## La₂HfNbO₇F (P-1, #2)
ML-HSE results
electronic permittivity: 3.88